Machine-learning estimates, not calculations

At the estimated DFT-r2SCAN level, nitrogen-vacancy-assisted migration of nitrogen-site germanium in WC-type TaN shows a migration barrier of 5.15 eV.